Surrogate-model predictions

We ran ML-r2SCAN+rVV10 on K3OI(100) on top of Cu2ZnGeTe4(001) and found that its work of separation is 1.3 J/m².
When Fm-3m HgPo(110) on Pnma MoGe2(001) is calculated with ML-r2SCAN+rVV10, the work of separation is 2.07 J/m².
When Cs2HgO2(001) on top of BP(100) is calculated with ML-r2SCAN+rVV10, the work of separation is 0.52 J/m².
When LaRh2(100) on top of Ba2OTe(001) is calculated with ML-r2SCAN+rVV10 (remark: this method failed a lab check: work of separation), the work of separation is 0.96 J/m².
When AgAlTe2(101) on top of Ag2GeS3(110) is calculated with ML-r2SCAN+rVV10, the work of separation is 0.61 J/m².
We ran ML-r2SCAN+rVV10 on Tl(0001) on a GaN(10−10) (wurtzite type) substrate (remark: this method failed its lab check) and found that its work of separation is 0.85 J/m².
When Lu(0001) on top of TlSbTe2(0001) is calculated with ML-r2SCAN+rVV10 (remark: this method failed a lab check: work of separation), the work of separation is 1.74 J/m².
When Hf2S(0001) on top of TiB(210) is calculated with ML-r2SCAN+rVV10, the work of separation is 3.79 J/m².
When ZrGe2(010) on top of Bi2GeO5(100) is calculated with ML-r2SCAN+rVV10 (remark: this method failed a lab check: work of separation), the work of separation is 2.7 J/m².
We ran ML-r2SCAN+rVV10 on TiAlN2(001) [rock salt (100)] on top of Nd2S3(101) (remark: this method failed a lab check: work of separation) and found that its work of separation is 0.99 J/m².
We ran ML-r2SCAN+rVV10 on Cd(0001) on a ZrN(110) (rock salt type) substrate (remark: this method has passed no lab check, and failed one on pairs that react) and found that its work of separation is 2.01 J/m².
We ran ML-r2SCAN+rVV10 on Ta2B(001) on top of Na(100) and found that its work of separation is 1.33 J/m².